{"formula": "Sn₄₀TeS₇O₃₂", "sg": "P-1", "case": "neutral oxygen vacancy, oxygen chemical potential at its upper limit", "xc": "ML-r2SCAN", "defect formation energy [eV]": 3.27}
{"formula": "CdGaAsO", "sg": "R3m", "case": "neutral arsenic vacancy, arsenic chemical potential at its upper limit", "xc": "ML-r2SCAN", "defect formation energy [eV]": 2.46}
{"formula": "CuInO₃", "sg": "R-3c", "case": "neutral oxygen vacancy, oxygen chemical potential at its upper limit", "xc": "ML-r2SCAN", "defect formation energy [eV]": 1.59}
{"formula": "Ru₃OsO₈", "sg": "Immm", "case": "neutral ruthenium vacancy, ruthenium chemical potential at its upper limit", "xc": "ML-r2SCAN", "defect formation energy [eV]": 3.52}
{"formula": "Li₄Mn₂Ge₃O₁₀", "sg": "C2/c", "case": "neutral oxygen vacancy, oxygen chemical potential at its upper limit", "xc": "ML-r2SCAN+U", "defect formation energy [eV]": 3.77}
{"formula": "Nd₆MoO₁₂", "sg": "R-3", "case": "neutral oxygen vacancy, oxygen chemical potential at its upper limit", "xc": "ML-r2SCAN", "defect formation energy [eV]": 4.63}
{"formula": "NiTi₅Nb₁₈O₃₆", "sg": "P3", "case": "neutral niobium vacancy, niobium chemical potential at its upper limit", "xc": "ML-r2SCAN+U", "defect formation energy [eV]": 2.41}
{"formula": "ZnIr₃", "sg": "Pm-3m", "case": "neutral zinc vacancy, zinc chemical potential at its upper limit", "xc": "ML-r2SCAN", "defect formation energy [eV]": 1.93}